Surrogate-model predictions

- P6/mmm CoSn(10-10) on Fm-3m TiN(100): ML-estimated r2SCAN+rVV10 work per unit area to separate the interface into two free surfaces 1.8 J/m2
- A15 Cr3Si (100)/cubic TaN (100) interface: ML-estimated r2SCAN+rVV10 work per unit area to separate the interface into two free surfaces 4.35 J/m2
- tetragonal Zr2Ni (110)/cubic SnTe (111) interface: ML-estimated r2SCAN+rVV10 (remark: this method failed a lab check: work of separation) work per unit area to separate the interface into two free surfaces 2.55 J/m2
- cubic LuMg (100)/rhombohedral Zr3O (10-11) interface: ML-estimated r2SCAN+rVV10 work per unit area to separate the interface into two free surfaces 2.59 J/m2